Machine-learning estimates, not calculations

Compound & Theory & Remark & Work of separation [J/m²] \\
\hline
P42/mnm IrO2(100) on Fm-3m YN(100) & ML-r²SCAN+rVV10 & this method failed a lab check: work of separation & 1.67 \\
orthorhombic OsP2 (010) covered by hexagonal Co (10-10) & ML-r²SCAN+rVV10 & this method failed a lab check: work of separation & 3.37 \\
rhombohedral BaSiF6 (11-20) covered by orthorhombic Cu2ZnSiS4 (010) & ML-r²SCAN+rVV10 & - & 0.26 \\
tetragonal Nb4O5 (101) covered by rhombohedral Pt3Te4 (0001) & ML-r²SCAN+rVV10 & - & 1.3 \\
cubic perovskite RbCaF3 (100) covered by cubic LaPb3 (100) & ML-r²SCAN+rVV10 & this method failed a lab check: work of separation & 0.6 \\
rutile-type RuO2 (101) covered by tetragonal Mo2N (101) & ML-r²SCAN+rVV10 & - & 4.45 \\
rhombohedral BiFeO3 (11-20) covered by hexagonal Hf (10-11) & ML-r²SCAN+rVV10 & this method failed a lab check: work of separation & 5.1 \\
rhombohedral NaHoS2 (0001) covered by face-centered cubic Pt (100) & ML-r²SCAN+rVV10 & this method failed a lab check: work of separation & 0.72 \\
CsCl-type TiRe (100) covered by cubic AuZn (111) & ML-r²SCAN+rVV10 & - & 3.54 \\
rutile-type RuO2 (110) covered by orthorhombic SrSn (010) & ML-r²SCAN+rVV10 & - & 2.02 \\
3R-CuCrO2 (1-102) covered by tetragonal AgGaSe2 (101) & ML-r²SCAN+rVV10 & - & 1.05 \\
Zn (0001) in contact with VN (001) (rock salt structure) & ML-r²SCAN+rVV10 & this method has passed no lab check, and failed one on pairs that react & 1.07 \\
Cr(110) on LiF(110) (rock salt structure) & ML-r²SCAN+rVV10 & this method failed a lab check: a work of adhesion's change between two substrates & 0.93 \\
cubic NiMnSb (110) covered by B1 NdTe (100) & ML-r²SCAN+rVV10 & - & 1.31 \\
rhombohedral CuGaO2 (01-12) covered by tetragonal AgGaSe2 (101) & ML-r²SCAN+rVV10 & - & 0.86 \\
Co (0001) in contact with MoSi2 (110) (molybdenum disilicide structure) & ML-r²SCAN+rVV10 & this method has passed no lab check, and failed one on pairs that react & 4.08 \\
Re (0001) in contact with Mo2C (101) (ζ-Fe2N structure) & ML-r²SCAN+rVV10 & this method has passed no lab check, and failed one on pairs that react & 4.54 \\
tetragonal AgInSe2 (101) covered by trigonal Te (10-10) & ML-r²SCAN+rVV10 & - & 0.32 \\
P213 CoSi(100) on Pm-3m SrTiO3(100) & ML-r²SCAN+rVV10 & this method failed a lab check: work of separation & 1.5 \\
cubic Mo3Ge (100) covered by tetragonal Ti5Si4 (001) & ML-r²SCAN+rVV10 & - & 4.76 \\
hexagonal FeSn (10-10) covered by tetragonal Zr2Ni (110) & ML-r²SCAN+rVV10 & - & 3.54 \\
Pm-3m Ba3SnO(100) on P63/mmc Tb(10-10) & ML-r²SCAN+rVV10 & - & 1.36 \\
Pnma HfSi(110) on Cmcm InPO4(001) & ML-r²SCAN+rVV10 & this method failed a lab check: work of separation & 2.16 \\
Cu(111) on Sr-ended SrVO3(001) (cubic perovskite structure) & ML-r²SCAN+rVV10 & this method has passed no lab check, and failed one on pairs that react & 1.04 \\